Calculated results with some random noise added

monoclinic HfO$_2$ (P2$_1$/c, monoclinic), N$_{O}$–Sr$_{Hf}$ by approximate HSE06 (remark: the host may rearrange around N_O(+3); the host may rearrange around Sr_Hf(0)) → pair binding energy (isolated defects minus complex) for N$_{O}^{3+}$ + Sr$_{Hf}^{0}$ ⇌ (N$_{O}$–Sr$_{Hf}$)$^{3+}$ 3.07 eV